Learned estimates of DFT results for real and hypothetical materials (not simulated directly)

Within ML-r2SCAN+rVV10, the interface between CuPd(110) and ζ-Fe2N-type Mo₂C(111) (remark: this method failed a lab check) is found to have a W_sep of 3.41 J m-2.
Within ML-r2SCAN+rVV10, the interface between Ni(001) and rhombohedral trifluoride-type AlF₃(11−20) (remark: this method failed a lab check) is found to have a W_sep of 0.42 J m-2.
Within ML-r2SCAN+rVV10, Fe(110) on Sr-ended SrHfO3(101) (orthorhombic perovskite structure) (remark: this method failed a lab check) is found to have a W_sep of 1.35 J m-2.
Within ML-r2SCAN+rVV10, the interface between NiAl(110) and N-terminated TaN(10−12) (tungsten carbide type) (remark: this method failed a lab check) is found to have a W_sep of 2.07 J m-2.
Os(0001) on O-ended PdCoO2(0001) (delafossite structure) was studied in ML-r2SCAN+rVV10 (remark: this method failed a lab check), where its W_sep equals 3.42 J m-2.
the interface between Ba(110) and BaO-terminated cubic perovskite-type BaZrO₃(001) was studied in ML-r2SCAN+rVV10 (remark: this method failed a lab check), where its W_sep equals 0.74 J m-2.
the interface between TiAl(101) and WC-terminated ζ-Fe2N-type W₂C(110) was studied in ML-r2SCAN+rVV10 (remark: this method failed a lab check), where its W_sep equals 4.43 J m-2.
Within ML-r2SCAN+rVV10, the interface between Pb(111) and pseudobrookite-type Ta₃N₅(011) (remark: this method failed a lab check) is found to have a W_sep of 0.63 J m-2.